Values estimated by a neural network for materials that may not exist (not simulated directly):

Gd2OS2 [P2_1/c, #14], H-for-O substitution, growth conditions most conducive to defect formation by ML-r2SCAN with HSE06 band edges (remark: further charges may be stable) → formation energy for E_F in the middle of the band gap 0.74 eV
Ac9Zn4Bi3As4Se16 [R3m, #160] by ML-r²SCAN → optical permittivity ε_opt 9.2